Compound & Symmetry & System & Method & Remark & Result \\
\hline
amorphous 75SiO$_{2}$·8.7Al$_{2}$O$_{3}$·16.3ZrO$_{2}$ & - & - & ML-r²SCAN+rVV10 & a learned potential made the glass & elastic modulus (E) 73 GPa \\
trigonal PtSb$_{2}$Te$_{5}$(10-12) surface & P-3m1 & - & ML-r²SCAN+rVV10 & - & electron work function 4.72 eV \\
tetragonal Fr$_{2}$K$_{2}$LaCuAu$_{2}$ & P4/mmm & - & ML-r²SCAN+rVV10 & - & shear modulus 6.6 GPa \\
crystalline AgIr electrode on a-HfO$_{2}$, with 7 O/nm² at the interface & - & - & ML-DFT (r2SCAN) & a learned potential made the glass & unrelaxed W$_{sep}$ 2.33 J/m² \\
Pd on amorphous Al2O3 with 7 O/nm² between them & - & - & ML-DFT (r2SCAN) & a learned potential made the glass; this method failed a lab check & effective metal work function 6.46 eV \\
triclinic Ti$_{4}$CuGe$_{4}$N$_{11}$ & P-1 & - & ML-GW (G0W0@r²SCAN) & - & predicted energy band gap 1.38 eV \\
VN(100)–arsenene monolayer interface & - & - & ML-r²SCAN+rVV10 & - & unrelaxed work of adhesion 0.66 J/m² \\
cubic Zn$_{3}$Ag(110) surface & Pm-3m & - & ML-RPBE & - & surface energy σ 0.53 J/m² \\
Fm-3m Rh(110) on Pnma GeSe(100) & - & - & ML-r²SCAN+rVV10 with HSE06 band edges & this method failed a lab check & Φ$_{Bn}$ 0.49 eV \\
orthorhombic WPd$_{2}$ & Immm & palladium vacancy migration, path: the easiest & ML-r²SCAN on a learned potential's paths & - & E$_{mig}$ 1.41 eV \\
amorphous Si0.9Sn0.1O2 on 3C-SiC & - & - & ML-r²SCAN with hybrid band edges & a learned potential made the glass; this method failed a lab check & electron barrier height 2.53 eV \\
InGaAs (68.75% In)/InAlAs (43.75% In) on InAs(001) & - & - & ML-HSE06 with spin–orbit coupling & this method failed a lab check & conduction band offset of In$_{0.4375}$Al$_{0.5625}$As with respect to In$_{0.6875}$Ga$_{0.3125}$As 0.69 eV \\
monoclinic SrMgNbO$_{4}$Cl & C2/c & - & ML-hybrid DFT (HSE06) & - & predicted energy band gap 5.94 eV \\
YAu2Zn4 & Cmmm & - & ML-PBEsol with spin–orbit coupling & - & intrinsic resistivity at 300 K 16.8 uOhm cm \\
tetragonal NaLa$_{5}$Te$_{8}$ & I-4 & - & ML-r²SCAN+rVV10 & - & enthalpy of formation -1.83 eV/atom \\
orthorhombic CoFeSn & Cmcm & - & ML-DFT (r2SCAN) & - & predicted energy band gap 0.00 eV \\
orthorhombic Na$_{8}$Al$_{7}$CoCl$_{16}$F$_{16}$ & Cmcm & - & ML-DFT (r2SCAN) & - & conduction-band effective mass 24.8 m_0 \\
triclinic Al$_{2}$Fe$_{2}$S$_{5}$ & P-1 & - & ML-DFT (r2SCAN) & - & K$_{0}$ 57 GPa \\
monoclinic SrIn$_{6}$As$_{2}$SeS$_{4}$ & P2/c & - & ML-hybrid DFT (HSE06) & - & high-frequency dielectric constant 8.9 \\
a-Ge$_{7}$Si$_{14}$Sb$_{7}$Se$_{56}$S$_{16}$ & - & - & ML-r²SCAN+D3 & a learned potential made the glass & predicted E$_{g}$ excluding tail states 1.96 eV \\
monoclinic TlPdF$_{3}$ & P2$_{1}$/m & - & ML-hybrid DFT (HSE06) & - & predicted energy band gap 2.68 eV \\
LiMgVO4 & Pnma & Li and Mg on each other's sites, charge: 0 & ML-DFT (r2SCAN) & - & formation energy of a close antisite pair 0.94 eV \\
GaN(0001) contacted by Ir$_{2}$Si & - & - & ML-r²SCAN with HSE06 band edges & this method failed a lab check & Φ$_{Bn}$ 1.23 eV \\
hexagonal Sc$_{3}$SiPtGa$_{3}$Ge & P-6 & - & ML-DFT (r2SCAN) & - & K$_{0}$ 108 GPa \\